Task: estimate the ML-HSE06 result for CaHgMo2O8 (space group P2_1/c, no. 14).
Answer: high-frequency relative permittivity 3.82

Task: estimate the ML-r2SCAN+rVV10 with HSE06 band edges result for KNiF3(110) [Pm-3m] contacted by Al(111) [Fm-3m] (remark: this method failed a lab check).
Answer: electron Schottky barrier 1.92 eV

Q: What does ML-HSE06 give for CdHNbO6Ti (space group Pc, no. 7) (remark: without LO-TO splitting)?
A: The highest optical phonon frequency at Γ is 3042 cm⁻¹.

Task: estimate the ML-HSE06 + spin-orbit coupling result for the junction between In0.625Ga0.375As and Si0.1875Ge0.78125Sn0.03125, coherently strained to (001)-oriented GaAs (remark: this method failed a lab check).
Answer: valence band discontinuity ΔE_v (positive if higher in the first layer) -0.22 eV